# Predictions of a model fitted to DFT for real and hypothetical materials

Within ML-r2SCAN+rVV10, the (100) surface of SnSe2 (space group Fd-3m) (from the bulk band edges) is found to have an ionization energy of 6.09 eV.